Estimated by a model fitted to DFT

the cubic SrF₂(111)/α-Cr₂O₃(0001) interface was studied in ML-r2SCAN+rVV10, where its interfacial work of separation equals 0.91 J m⁻².
Within ML-r2SCAN+rVV10, the tetragonal HfH₂(101)/hexagonal LaBr₃(101̄0) interface (remark: this method failed a lab check: work of separation) is found to have an interfacial work of separation of 0.37 J m⁻².
the tetragonal InBi(001)/rhombohedral NaHF₂(011̄2) interface was studied in ML-r2SCAN+rVV10 (remark: this method failed a lab check: work of separation), where its interfacial work of separation equals 0.21 J m⁻².
the orthorhombic K₂Se₃(110)/orthorhombic AlGaN₂(010) [wurtzite (10-10)] interface was studied in ML-r2SCAN+rVV10, where its interfacial work of separation equals 0.63 J m⁻².
the cubic Fe(110)/orthorhombic BaH₂(001) interface was studied in ML-r2SCAN+rVV10 (remark: this method failed a lab check: work of separation), where its interfacial work of separation equals 1.2 J m⁻².
the cubic RuGe(100)/tetragonal KAlF₄(001) interface was studied in ML-r2SCAN+rVV10, where its interfacial work of separation equals 0.31 J m⁻².
the cubic LaCd(100)/hexagonal Re(101̄0) interface was studied in ML-r2SCAN+rVV10, where its interfacial work of separation equals 3.2 J m⁻².
the hexagonal LaGa₂(101̄2)/rhombohedral Ca₂AsI(101̄4) interface was studied in ML-r2SCAN+rVV10 (remark: this method failed a lab check: work of separation), where its interfacial work of separation equals 0.97 J m⁻².
the orthorhombic PtSi(101)/perovskite GdScO₃(001) interface was studied in ML-r2SCAN+rVV10 (remark: this method failed a lab check: work of separation), where its interfacial work of separation equals 1.6 J m⁻².
I4/mcm TlInTe2(110) on F-43m CdS(110) was studied in ML-r2SCAN+rVV10, where its interfacial work of separation equals 0.72 J m⁻².
Within ML-r2SCAN+rVV10, C2/m MgMoO4(110) on P63mc BeO(10-10) is found to have an interfacial work of separation of 0.72 J m⁻².
Within ML-r2SCAN+rVV10, P4/mmm TaRu(110) on Pm-3m FeNi3(100) is found to have an interfacial work of separation of 5.17 J m⁻².